Formula  Symmetry  System  Functional  Ionization energy [eV]
(01-12) Al6Ge5 surface  R-3c, No. 167  from the bulk band edges  ML-r2SCAN  4.8
(010) Ag2BaSe4Sn surface  I222, No. 23  from the bulk band edges  ML-r2SCAN+rVV10  4.8
(0001) F48In7NaNb8 surface  R-3, No. 148  from the bulk band edges  ML-r2SCAN  6.9
MnB4O7  Cmcm  (010) surface, from the bulk band edges  ML-r2SCAN+U  6.9
(001) IrOsP7Si surface  P21, No. 4  from the bulk band edges  ML-r2SCAN  5.5
(105) ordered Sr0.2Ca0.8Se surface  Immm, No. 71  from the bulk band edges  ML-HSE06  5.1
(010) KNb3S8 surface  Cmcm, No. 63  from the bulk band edges  ML-r2SCAN  4.3
Zn3TeSe2  Fdd2  (010) surface, from the bulk band edges  ML-HSE06  6.0
(11-20) F4Ti surface  P-62m, No. 189  from the bulk band edges  ML-HSE06  12.1
Sr4In6O13  Iba2  (100) surface, from the bulk band edges  ML-r2SCAN  5.5
(010) Cs4O5Rh2 surface  C2/c, No. 15  from the bulk band edges  ML-HSE06  3.1
KIn5S7  P21/m  (10-3) surface, from the bulk band edges  ML-r2SCAN+rVV10  5.5
(001) NaO7RbTlVZr surface  C2/c, No. 15  from the bulk band edges  ML-r2SCAN  6.0
(101) FLuO surface  P4/nmm, No. 129  from the bulk band edges  ML-HSE06  7.3
(001) K2Mo2O8 surface  P-1, No. 2  from the bulk band edges  ML-HSE06  7.4
Si10C9  C222  (111) surface, from the bulk band edges  ML-HSE06  5.7